ML-r2SCAN+rVV10 predicts that H [Immm] has a formation enthalpy of -0.04 eV per atom.
ML-r2SCAN with HSE06 band edges gives the point defect V_Cr in Mn3CrO6 [R-3] (remark: further charges may be stable) a (+/0) thermodynamic transition level above the valence band edge of 0.72 eV.
ML-r2SCAN with HSE06's shift gives amorphous Hf88Nb8Ta4 oxide (remark: a learned potential made the glass; this method failed a lab check) a predicted Tauc gap energy ET of 4.57 eV.
ML-DFT-r2SCAN gives Sr3AlHO4 [I4/mcm] a low-frequency dielectric constant of 17.3.
ML-r2SCAN with HSE06 band edges predicts that the point defect V_O in Ra3Ga2O6 [I4/mmm] (in the growth that favours it most) (remark: further charges may be stable) has a formation energy with the Fermi level at midgap of -1.42 eV.
ML-r2SCAN with HSE06 band edges gives Zr2Cu on ZnSe(001) (remark: this method failed a lab check) a φBn of 0.82 eV.
ML-r2SCAN+rVV10 gives Pt(111) on TaC(001) (rock salt structure) (remark: this method failed a lab check) a work of separation W_sep of 3.51 J/m^2.
ML-r2SCAN+rVV10 gives Ca3Bi2 [R-3] (at 300 K) a lattice contribution to thermal conductivity in the isotopically pure limit of 1.54 W/(m·K).